Estimated by a model fitted to DFT

At the estimated r²SCAN+rVV10 level, P4/mbm Hf3Ge2(110) on Pm-3m K3OI(110) (remark: this method failed a lab check: work of separation) shows a work of separation of 0.42 J/m². At the estimated r²SCAN+rVV10 level, Pnma Pt3Ge2 (100) covered by P63/mmc Cd (0001) shows a work of separation of 2.27 J/m². At the estimated r²SCAN+rVV10 level, Cmc21 Ca3Ti2O7 (100) covered by F-43m AlAs (110) shows a work of separation of 0.94 J/m². According to estimated r²SCAN+rVV10, Fm-3m YH2 (111) covered by Imm2 Cu2SnTe3 (101) has a work of separation of 1.16 J/m². At the estimated r²SCAN+rVV10 level, Fm-3m Co2MnGe (110) covered by P-3m1 Zr5Te6 (10-11) shows a work of separation of 1.69 J/m². According to estimated r²SCAN+rVV10, R-3m Cs2O (0001) covered by P42/mnm MoO2 (101) (remark: this method failed a lab check: work of separation) has a work of separation of 0.68 J/m². At the estimated r²SCAN+rVV10 level, Fm-3m HfB12 (100) covered by P63/mmc AuSn (0001) shows a work of separation of 2.46 J/m². According to estimated r²SCAN+rVV10, Fm-3m PbS(110) on I-42d CuInSe2(101) has a work of separation of 0.54 J/m². At the estimated r²SCAN+rVV10 level, Cmcm YSi (001) covered by P63/mmc Ti3SiC2 (0001) shows a work of separation of 2.75 J/m². At the estimated r²SCAN+rVV10 level, Pm-3n Mo3Si(100) on P63/mmc SrIn2P2(0001) (remark: this method failed a lab check: work of separation) shows a work of separation of 2.84 J/m². At the estimated r²SCAN+rVV10 level, Ibam SiS2 (010) covered by Cmcm BaPd (010) (remark: this method failed a lab check: work of separation) shows a work of separation of 0.33 J/m². According to estimated r²SCAN+rVV10, Fd-3m Ge (110) covered by P42/mnm Ti2N (210) (remark: this method failed a lab check: work of separation) has a work of separation of 2.94 J/m².